Values estimated by a neural network for known or invented materials

Calculations on a neutral N vacancy in Sr5Ti2N6 in C2/c (N-rich) with ML-r2SCAN meta-GGA yield a formation energy of 3.40 eV. With ML-HSE06 on a learned potential's paths, we obtain for vacancy-mediated Ca self-diffusion in Ca$_{3}$Al$_{3}$AsSi$_{2}$O$_{14}$ in No. 150 (ion charge: 2, path: the easiest) a migration barrier of 1.67 eV. With ML-r2SCAN meta-GGA, we obtain for amorphous Si$_{0.58}$Mg$_{0.37}$Ti$_{0.05}$O$_{1.145}$N$_{0.323}$ (remark: a learned potential made the glass) a formation energy of -2.49 eV/atom. Calculations on Y3ZnIr2 in Cmmm with ML-r2SCAN meta-GGA yield a shear modulus of 43.0 GPa. Calculations on CoAl(110)/anatase-type TiO$_{2}$(101) with ML-r²SCAN+rVV10 (remark: this method failed a lab check) yield a work of separation of 1.09 J/m². Calculations on Li on the Ca site in Ca$_{3}$SnO in No. 221 with ML-HSE06 hybrid DFT (remark: further charges may be stable) yield a transition level above valence band (0/-1) of 0.00 eV. Calculations on YbMo$_{2}$Al$_{4}$ in No. 2 with ML-r2SCAN meta-GGA yield a plasma frequency of 2.45 eV. With ML-r2SCAN meta-GGA, we obtain for BaAu$_{4}$Al$_{4}$ in No. 87 a phonon-limited resistivity at 300 K of 31.4 μΩ cm. With an ML model of the study of adsorption in HSE06 (starting from r²SCAN's structures), we obtain for the (001) surface of Ca2Pt3Ge2 in C2/m an adsorption energy of H by HSE06 of -0.45 eV. Calculations on CsZn2(BO3)Br2 in R32 with ML-r2SCAN meta-GGA yield a mean lattice thermal conductivity with one isotope of each element at 300 K by the Boltzmann equation in r2SCAN of 0.83 W/(m K). With ML-r²SCAN+U, we obtain for GdCdFe$_{3}$P$_{10}$O$_{21}$ in No. 13 a mean electron effective mass of 12.1 m_e. Calculations on the (0001) facet of ordered LaIn$_{0.5}$Al$_{1.5}$ in No. 187 with ML-RPBE yield an adsorption energy of NH by RPBE of -1.05 eV. Calculations on YMgNi$_{4}$Bi$_{2}$Se$_{12}$ in No. 115 with ML-r²SCAN+U (remark: without LO-TO splitting) yield a highest zone-center phonon frequency of 285 cm-1. With ML-r²SCAN+rVV10 with HSE06 band edges, we obtain for rhombohedral LaCuO$_{2}$(01$\bar{1}$2) grown on rhombohedral Bi$_{2}$Se$_{3}$(0001) a valence offset (film less substrate) of -0.01 eV. With ML-r²SCAN+rVV10, we obtain for Ca and Sr on each other's sites in Na2SrCaCl6 in R3 (charge: 0) an energy to exchange two nearby atoms of -0.18 eV. With ML-DD-RSH-CAM, we obtain for Mg on the Cu site in CuBS$_{2}$ in No. 122 (remark: further charges may be stable) a transition level above valence band (+1/0) of 3.14 eV. With ML-r2SCAN meta-GGA, we obtain for Sr3CuIrO6 in C2/c a formation energy of -2.14 eV/atom. Calculations on Pt$_{2}$Sn$_{3}$ in No. 166 with ML-r²SCAN+rVV10 yield a shear modulus of 35.9 GPa. Calculations on Fe$_{2}$RhLa in No. 216 with ML-r2SCAN meta-GGA yield a formation energy of -0.05 eV/atom. Calculations on Na3Co2AsO6 in C2/m with ML-r²SCAN+U (remark: without LO-TO splitting) yield a highest zone-center phonon frequency of 609 cm-1. With ML-r2SCAN meta-GGA, we obtain for Ba$_{2}$Sb$_{2}$Se$_{5}$ in No. 11 a formation energy of -1.26 eV/atom. With ML-HSE06 hybrid DFT, we obtain for amorphous (SiO$_{2}$)$_{0.537}$(Al$_{2}$O$_{3}$)$_{0.22}$(MgO)$_{0.244}$ (remark: a learned potential made the glass) a predicted gap with tail states of 5.45 eV. Calculations on CsTlBeBr$_{4}$ in No. 11 with ML-r²SCAN+rVV10 yield a hole mass of 1.52 m_e. With ML-r2SCAN meta-GGA, we obtain for Nb$_{3}$Ba on top of a-HfO$_{2}$ (remark: a learned potential made the glass; this method failed a lab check) an effective work function of 3.27 eV.